Output of a DFT surrogate for real and hypothetical materials (not first-principles results)

According to ML-HSE06+SOC, In0.8125Ga0.1875As/In0.375Al0.625As0.75Sb0.25 on ZnSe(001) (remark: this method failed a lab check) has an electron barrier from the first layer into the second of 0.8 eV. At the ML-HSE06+SOC level, CdSe/Hg0.1875Cd0.125Mg0.6875Se grown on ZnTe(001) (remark: this method failed a lab check) shows an electron barrier from the first layer into the second of 0.5 eV. According to ML-HSE06+SOC, SiGe (65.625% Ge)/InAlAs (25% In) grown on InP(001) (remark: this method failed a lab check) has an electron barrier from the first layer into the second of 0.6 eV. At the ML-HSE06+SOC level, AlGaP (18.75% Al)/In0.3125Al0.1875Ga0.5As0.4375P0.5625 grown on InP(001) (remark: this method failed a lab check) shows an electron barrier from the first layer into the second of 0.2 eV. According to ML-HSE06+SOC, In0.4375Ga0.5625As0.25P0.75/Al0.5Ga0.5As0.3125Sb0.6875 grown on GaSb(001) (remark: this method failed a lab check) has an electron barrier from the first layer into the second of 0.7 eV. At the ML-HSE06+SOC level, AlAsP (6.25% P)/In0.375Al0.5Ga0.125As0.9375P0.0625 grown on Ge(110) (remark: this method failed a lab check) shows an electron barrier from the first layer into the second of 0.0 eV. At the ML-HSE06+SOC level, Si0.78125Ge0.125Sn0.09375/ZnS0.625Se0.1875Te0.1875 on Si0.75Ge0.25(001) (remark: this method failed a lab check) shows an electron barrier from the first layer into the second of 0.3 eV. According to ML-HSE06+SOC, In0.25Al0.6875Ga0.0625N/In0.3125Al0.25Ga0.4375N grown on GaN(0001) (remark: this method failed a lab check) has an electron barrier from the first layer into the second of -0.6 eV. According to ML-HSE06+SOC, MgS0.375Se0.5625Te0.0625/In0.125Al0.75Ga0.125As0.6875Sb0.3125 grown on InP(001) (remark: this method failed a lab check) has an electron barrier from the first layer into the second of 0.1 eV. According to ML-HSE06+SOC, InGaAs (87.5% In)/InPSb (50% Sb) grown on InP(110) (remark: this method failed a lab check) has an electron barrier from the first layer into the second of 0.5 eV. At the ML-HSE06+SOC level, Al0.4375Ga0.5625N/In0.125Al0.4375Ga0.4375N on GaN(10−10) (remark: this method failed a lab check) shows an electron barrier from the first layer into the second of -0.3 eV. According to ML-HSE06+SOC, AlAsSb (25% Sb)/In0.25Al0.625Ga0.125As grown on InP(001) (remark: this method failed a lab check) has an electron barrier from the first layer into the second of 0.0 eV.